Neural-network predictions for possibly hypothetical materials:

Compound; Symmetry; Functional; Result
ZnIn2Se4; I-42m; ML-r²SCAN+rVV10 shifted to the HSE06 gap; refractive index along the c axis at 589 nm 2.9
Ba5Ti2Cr3Ni5P4N6; P1; ML-DFT (r2SCAN); energy of cohesion 4.8 eV per atom
Cs2AuPSe4; Pbcm; ML-r²SCAN+rVV10 shifted to the HSE06 gap; Δn (long-wavelength limit) 0.20
LiNbGeO5; C2/c; ML-r²SCAN with spin–orbit coupling; band gap Eg including spin-orbit coupling (r2SCAN) 3.5 eV